CdSnAsP (space group I212121)
functional: ML-DFT-r2SCAN
normal-incidence reflectance below the band gap: 0.314

GdLuO3 (space group P63cm)
functional: ML-DFT-HSE06
normal-incidence reflectance below the band gap: 0.100

Ni2SrSi2O7 (space group Pnma)
functional: ML-r²SCAN and HSE06
normal-incidence reflectance below the band gap: 0.074

MoPbF6 (space group P-1)
functional: ML-PBEsol+U
normal-incidence reflectance below the band gap: 0.071